Approximate values from a learned model for known or invented materials:

Formula	Symmetry	Functional	Remark	Result
CaPb3Se4	Cmmm, orthorhombic	ML-HSEsol	-	electronic dielectric constant 12
β-AlGa0.75In0.25O3/β-In0.5Al1.5O3 on β-Al0.75In0.25GaO3(001)	-	an ML model of a dielectric-dependent hybrid + SOC	this method failed a lab check	conduction band offset (second layer relative to the first layer) 0.3 eV